# Learned estimates of DFT results for real and hypothetical materials (not first-principles results)

[ML-HSE] Ca2Pt5In (space group I4mm): predicted energy band gap = 0.00 eV
[ML-r2SCAN+rVV10] non-crystalline indium zinc silicon oxide (Zn/(In+Zn+Si) = 0.35, Si/(In+Zn+Si) = 0.18) (remark: a learned potential made the glass): density = 5.66 g/cc
[ML-HSE06 with spin–orbit coupling] In₀.₆₈₇₅Ga₀.₃₁₂₅As₀.₆₂₅P₀.₃₇₅/In₀.₁₈₇₅Ga₀.₈₁₂₅As₀.₈₁₂₅P₀.₁₈₇₅ heterojunction, (110) orientation, at the in-plane lattice constant of InP (remark: this method failed a lab check): Ev(In₀.₆₈₇₅Ga₀.₃₁₂₅As₀.₆₂₅P₀.₃₇₅) - Ev(In₀.₁₈₇₅Ga₀.₈₁₂₅As₀.₈₁₂₅P₀.₁₈₇₅) = -0.18 eV
[ML-r²SCAN] AuBa₂Sn₃Zn₄ (space group P4̄m2): unscreened plasma frequency = 3.86 eV
[ML-r²SCAN] KGdW2O8 (space group P-1), (001) surface, from the bulk band edges: ionization potential (IP) = 5.97 eV
[ML-r2SCAN+rVV10 with HSE06 band edges] P63/mmc Ti(10-11) on I-42m Cu2CdSiTe4(001) (remark: this method failed a lab check): n-type SBH = 0.78 eV
[ML-r2SCAN+rVV10] non-crystalline niobium hafnium oxide (Hf/(Nb+Hf) = 0.5) (remark: a learned potential made the glass): E-modulus = 103 GPa
[an ML model of a dielectric-dependent hybrid with spin–orbit coupling] β-Ga₀.₅Al₁.₅O₃/β-In₀.₅Al₁.₅O₃ heterojunction, (010) orientation, at the in-plane lattice constant of β-Al₀.₅In₀.₅GaO₃ (remark: this method failed a lab check): Ev(β-Al₁.₅Ga₀.₅O₃) - Ev(β-Al₁.₅In₀.₅O₃) = 0.12 eV
[ML-r2SCAN+rVV10] Ba₃BeSiH₆C₃O₇ (space group C2): average electron effective mass = 2.19 m₀
[ML-r2SCAN+U and HSE06] CrNbO₆Sr₂ (space group C2/m): optical dielectric constant = 4.64
[ML-r²SCAN] K3O5 (space group C2/c), (11-1) surface: WF = 3.18 eV
[ML-GGA-PBEsol] Cu₂O₇Y₄ (space group C2/m): optical dielectric constant = 5.02
[ML-r2SCAN+rVV10] cubic HfN (100) covered by cubic TiC (100) (remark: this method failed a lab check): interfacial work of separation = 3.33 J/m2
[ML-r²SCAN] AgBa₂O₆Tc (space group I4/m): average electron effective mass = 1.36 m₀
[ML-r²SCAN] crystalline CrMo–amorphous HfO₂ interface, with 7 O/nm² at the interface (remark: a learned potential made the glass; this method failed a lab check): Φm,eff = 4.44 eV
[ML-r2SCAN, quasi-harmonic to first order] Ga₆Ni₁₀O₄₂Sc₁₂Zn₅ (space group Cmc2₁): r2SCAN-calculated average linear thermal expansivity at T = 300 K = 6.7 ppm/K
[ML-HSE06 with spin–orbit coupling] Ga₀.₈₁₂₅In₀.₁₈₇₅As/Al₀.₅₆₂₅In₀.₄₃₇₅As heterojunction, (001) orientation, at the in-plane lattice constant of AlAs₀.₃₇₅Sb₀.₆₂₅ (remark: this method failed a lab check): Ev(In₀.₁₈₇₅Ga₀.₈₁₂₅As) - Ev(In₀.₄₃₇₅Al₀.₅₆₂₅As) = 0.40 eV
[ML-r2SCAN+rVV10] non-crystalline aluminum silicon zirconium titanium oxide (Si/(Al+Si+Zr+Ti) = 0.22, Zr/(Al+Si+Zr+Ti) = 0.19, Ti/(Al+Si+Zr+Ti) = 0.05) (remark: a learned potential made the glass): density = 3.48 g/cc
[ML-r2SCAN+D3] non-crystalline Se-Ge-Sb-Al (15 at.% Ge, 14 at.% Sb and 4 at.% Al, balance Se) (remark: a learned potential made the glass): predicted bandgap without tail states = 1.69 eV
[ML-r²SCAN] C₆Hf₅Nb (201̄) surface (space group C2/m): adsorption energy E_ads of H at the r2SCAN level = -0.47 eV
[ML-r²SCAN] HoNaO₆Pb₂ (space group Pmc2₁), T = 300 K: isotopically pure lattice thermal conductivity = 2.13 W/(m·K)
[ML-r2SCAN+rVV10] Cs2LiBi (space group Cmcm): effective mass (holes) = 2.70 m₀
[ML-r²SCAN] CrKS₄Sn (space group Pm): formation energy = -0.99 eV atom⁻¹
[ML-r²SCAN] SrAuBi (space group P63/mmc), Au and Bi on each other's sites, charge: 0: defect formation energy E_form of a closely spaced antisite pair = 1.81 eV